# Output of a DFT surrogate for real and hypothetical materials (not first-principles results)

AlIr<sub>2</sub>Y<sub>2</sub> [Immm] by ML-r2SCAN -> bulk modulus B 130 GPa
MoSi<sub>2</sub>(110)–monolayer α-In<sub>2</sub>Se<sub>3</sub> (octahedral In down) interface by ML-r2SCAN+rVV10 with HSE06 band edges (remark: this method failed a lab check) -> n-type Schottky barrier -0.52 eV